Task: estimate the ML-DFT (r2SCAN) result for Th2Sc2SnSiC [C2/m].
Answer: formation energy -0.8 eV per atom